Estimates, from a fitted model

# ML-estimated melting point [K]
TeO is 920
monoclinic Ga3AsS3 (Cm) is 1400
IO is 460
magnesium metaphosphate is 1300
Y2NF3 is 1800
cubic rubidium yttrium iodide (Rb3YI6) (Fm-3m) is 930
rubidium zinc nickel hydride (Rb6Zn2NiH12) is 670
YbCoGeS4 is 1300
rhenium monoxide is 2100
Cu3Ge3SeCl2O10 is 1000
CeFe3Sc6Si7 is 1800
Ho-Eu compound HoEu2 is 1200
S2Sb3 is 860
Fe5Bi3 is 1100
potassium cesium nickel chloride (K0.95Cs0.05NiCl3) is 920
Sb2SnWS6 is 950